Neither calculated nor measured, every value below is a machine-learned model's estimate of what the named method would find. Some random noise has been added.

We report the estimated r2SCAN relaxed work of separation (cost per unit area of detaching the film, with the impurity on the more favourable face) for a film of Au(111) on C49-type TiSi2(010) with S at 8.0 atoms per nm² at the interface (remark: not checked against measurements) as 0.1 J/m2.
When Cu(111) on Co2Si-type Ni2Si(210) with 4.8 atoms of C per square nanometre trapped beneath the film (remark: this method has passed no lab check, and failed one on pairs that react) is treated with estimated r2SCAN+rVV10, the relaxed work of separation is 3.3 J/m2.
Based on estimated r2SCAN, the interface segregation energy (referenced to the dopant inside the semiconductor, negative if the best interface site attracts it) for P substituting for Si at the buried interface of Sn (white tin)-covered SiGe(110) (remark: an idealized interface) is estimated at -0.99 eV.
In the estimated r2SCAN description of an interface between HfRu and Si(110) containing the Na_i defect (remark: an idealized interface), the segregation energy (best interface site versus semiconductor bulk, negative values favour pile-up) is -1.3 eV.
For one Pd atom in an interstitial position immediately neighbouring the Mn_i defect in germanium, the neutral binding energy (referenced to the two isolated neutral defects, positive if pairing is favoured) expected from estimated HSE06 is about 1.2 eV.
If you need the defect-pair binding energy (all species neutral, positive for attraction) for the 1NN complex of the Cu-on-Si substitution with one Mg atom in place of a host Si atom in silicon, estimated HSE06 gives 1.3 eV.
For the Co_i defect at the interface of Si(001) with an overlayer of VGe2 (remark: an idealized interface), we find the estimated r2SCAN interface segregation energy to be about -1.5 eV.
Estimated segregation energy (dopant energy at the best interface site minus that inside the semiconductor) for one Au atom in an interstitial position at the interface of AuCu on Si(001) (remark: an idealized interface) (estimated r2SCAN): -1.6 eV.
Estimated HSE06 | a single Ti atom replacing In adjacent to the Pd_i defect in zinc-blende InP | pair stabilization energy (energy saved by combining two neutral defects into a neutral complex) | about 0.6 eV
Turning to Mg occupying one Si site in the interfacial region of Hf3Si2 (U3Si2 type)/Si(001) (remark: an idealized interface), the estimated r2SCAN segregation energy (best interface site versus semiconductor bulk, negative values favour pile-up) amounts to -2.2 eV.
For reference, the estimated HSE06 neutral-pair binding energy (positive when the pair is more stable than its separate neutral parts) for the H_O substitutional defect and interstitial Zr on neighbouring sites in Ga2O3 is about 0.69 eV.
Applied to Ir(111) on PtCoO2(11-20) (delafossite structure) with Mn at 12.1 atoms per nm² trapped beneath the film (remark: not checked against measurements), estimated r2SCAN gives the relaxed separation work as 3.9 J/m².
Estimated interfacial work of separation (both surfaces relaxed, impurity retained by the one that binds it more strongly) for tetragonal zirconia-type ZrO2(101) coated with W(110), with 2.9e14 atoms/cm² of Si at the boundary (remark: this method failed a lab check: a work of adhesion's change between two substrates) (estimated r2SCAN+rVV10): about 1.3 J/m2.
Question: For the V(110)/MgAl2O4(001) (spinel structure) junction incorporating S at an areal density of 7.7 nm^-2 (remark: this method failed a lab check: a work of adhesion's change between two substrates), what is the work of separation after relaxation in estimated r2SCAN+rVV10? Answer: about 0.4 J/m².
With the estimated r2SCAN functional, the interface segregation energy (referenced to the dopant inside the semiconductor, negative if the best interface site attracts it) for B on a host lattice site sitting between the LaSi film and the Ge(001) surface (remark: an idealized interface) works out to about 0.0 eV.
